Machine-learning estimates for real and hypothetical materials (not first-principles results).

1. a-Hf0.43Si0.38Nb0.19Ox: ML-r2SCAN (remark: a learned potential made the glass) zero-frequency dielectric constant 11.2
2. amorphous Si55Al45 oxynitride with 55% N: ML-r2SCAN (remark: a learned potential made the glass) zero-frequency dielectric constant 8.3
3. a-Si–As–Te–Se (29 at.% Si, 22 at.% As, 35 at.% Te and 14 at.% Se): ML-r2SCAN (remark: a learned potential made the glass) zero-frequency dielectric constant 11.2
4. a-Nb0.55Ti0.31Ga0.14Ox: ML-r2SCAN (remark: a learned potential made the glass) zero-frequency dielectric constant 23.1